Estimated by a model fitted to DFT

Q: What does ML-HSE06 give for the Br_As-Cu_i pair in zinc-blende GaAs?
A: The fixed-charge binding energy for Br_As(0) + Cu_i(+1) → Br_As–Cu_i(+1) is 0.55 eV.

Task: estimate the ML-HSE06 result for a complex of Se substituting for O and the Sr_Al substitutional defect at nearest-neighbour separation in alpha-Al2O3 [R-3c].
Answer: binding energy (positive if they attract) (between neutral defects) 1.91 eV

Task: estimate the estimated HSE06 result for As on N's site next to interstitial Be in 2H-AlN.
Answer: binding energy for As_N(0) + Be_i(0) → As_N–Be_i(0) 0.46 eV

Q: What does estimated HSE06 give for a Cu interstitial beside C on the O site in rutile TiO2?
A: The pair binding energy at total charge -1 is 0.8 eV.

Task: estimate the ML-predicted HSE06 result for the Cr_i-Li_i pair in β-Ga2O3.
Answer: binding energy for E_F pinned at the conduction band's bottom 0.3 eV

Q: What does estimated HSE06 give for Sr at an In site paired with a F_i interstitial in bixbyite In2O3 [Ia-3]?
A: The binding energy when E_F lies at the host's own trapped hole's level is 0.78 eV.

Task: estimate the estimated HSE06 result for Te at a site normally held by O in the first coordination shell of F at an interstitial site in monoclinic ZrO2 [P21/c].
Answer: pair binding energy (Te_O(+6) + F_i(0) → Te_O–F_i(+6)) 1.55 eV

Q: What does ML-predicted HSE06 give for the Al_Mg substitutional defect as a nearest neighbour of C occupying one Mg site in rock-salt MgO?
A: The neutral-state association energy is 1.96 eV.

Q: What does ML-estimated HSE06 give for the first-neighbour pair formed by one Mn atom in an interstitial position and S at a site normally held by Ge in alpha-Ge?
A: The binding energy of the 0 complex is 1.31 eV.

Q: What does estimated HSE06 give for silver at a tin site next to an extra, interstitial sodium atom in α-SnO?
A: The binding energy of the 0 complex is 0.43 eV.

Task: estimate the surrogate HSE06 result for the Ge_C-Fe_i pair in C [Fd-3m].
Answer: binding energy for Ge_C(0) + Fe_i(+2) → Ge_C–Fe_i(+2) 0.37 eV

Task: estimate the ML-predicted HSE06 result for a single Sc atom replacing C with the Sn_Si substitutional defect as its nearest neighbour in 4H-SiC.
Answer: complex binding energy with E_F at the conduction band's bottom 0 eV